Estimated by a model fitted to DFT

At the estimated r2SCAN+rVV10 level, HoMg (100) with a hexagonal lanthanum (0001) overlayer shows an ideal work of separation of 1.84 J m-2.
According to estimated r2SCAN+rVV10, SrPd5 (0001) with a zinc (0001) overlayer has an ideal work of separation of 3.37 J m-2.
At the estimated r2SCAN+rVV10 level, beryllium (0001) bonded to barium tungstate (101) (remark: this method failed a lab check: a work of adhesion's change between two substrates) shows an ideal work of separation of 0.44 J m-2.
At the estimated r2SCAN+rVV10 level, SrZn2P2 (0001) with a tantalum disilicide (0001) overlayer (remark: this method failed a lab check: work of separation) shows an ideal work of separation of 1.65 J m-2.